Every entry in this file is a machine-learned estimate of what the listed functional would return, not a calculated or measured result. Some random noise has been added.

For the interfacial work of separation of an overlayer of Ca(111) on TaN-terminated ε-Fe2N-type Ta2N(-12-11) with F impurities at 8.8e14 cm⁻² at the buried interface (remark: this method has passed no lab check, and failed one on pairs that react), surrogate r2SCAN+rVV10 yields 1.61 J m-2.
The surrogate r2SCAN+rVV10 number for the impurity-modified work of separation of an overlayer of Rh(111) on K2NiF4-type Sr2TiO4(001) with a sheet density of 9.3e14 B atoms per cm² at the buried interface (remark: this method failed a lab check: a work of adhesion's change between two substrates) is 2.7 J m-2.
For an extra W atom between lattice sites added to a vacant site bordered by two In in substitutional positions in α-Ge, we find the surrogate HSE06 incremental binding energy (separate cluster and interstitial minus the combined complex, all neutral) to be 2.08 eV.
Going by surrogate r2SCAN, the dopant segregation energy (best interface site relative to the semiconductor interior, negative if the interface is preferred) for one vanadium atom in an interstitial position in the interfacial region of YTe/SiGe(110) (remark: an idealized interface) should be -1.2 eV.
The short answer is that the surrogate HSE06 E_b for neutral pair from neutral constituents (positive if bound) for vanadium at an interstitial site next to beryllium at the germanium position in tetragonal GeO₂ is 6.94 eV.
With exchange and correlation described by surrogate r2SCAN+rVV10, the relaxed separation energy per unit area for Pd(001) deposited over S at 3/4 monolayer coverage on tugarinovite-type MoO2(100) (remark: this method has passed no lab check, and failed one on pairs that react) is 1.0 J m-2.
